Estimated by a model fitted to DFT

surrogate r2SCAN+rVV10 gives Cmcm ZrSi2(001) grown on R-3m SrSn2As2(0001) a work of separation of 0.88 J/m².
surrogate r2SCAN+rVV10 gives Cmc21 SrBi2Ta2O9(100) grown on Pm-3m KMgF3(100) a work of separation of 0.96 J/m².
surrogate r2SCAN+rVV10 gives Pnma BiF3(010) grown on Pm-3m CsHgF3(100) a work of separation of 0.56 J/m².
surrogate r2SCAN+rVV10 predicts that Fm-3m Ni(100) grown on F-43m InP(110) (remark: this method failed a lab check: work of separation) has a work of separation of 2.95 J/m².
surrogate r2SCAN+rVV10 predicts that R-3m PdCoO2(0001) on P63/mmc Al5C3N(0001) (remark: this method failed a lab check: work of separation) has a work of separation of 3.38 J/m².
surrogate r2SCAN+rVV10 predicts that Cmcm NiB(010) grown on P63/mmc Ti(10-11) has a work of separation of 4.29 J/m².
surrogate r2SCAN+rVV10 gives Ibam Ti6Ge5(011) on Cmc21 Ag5SbS4(010) (remark: this method failed a lab check: work of separation) a work of separation of 2.43 J/m².
surrogate r2SCAN+rVV10 gives Fm-3m Pd(100) grown on Pm-3n Mo3Ga(110) a work of separation of 4.84 J/m².